Estimates, from a fitted model

Columns: ML-estimated index n; ML-estimated static dielectric constant
NH4Co2FeO3Cl2 1.83 6.9
Ba3NiTe4O13 1.97 13.0
CCd0.03O3Zn0.97 (R-3c, rhombohedral) 1.80 9.8
tantalum tin oxide (Ta6Sn5O23) 2.25 35.6
Co2BN2Cl (Pbca, orthorhombic) 2.33 8.4
thallium indium oxide (TlInO2) 2.47 23.9
Sr(HO)2 1.58 8.1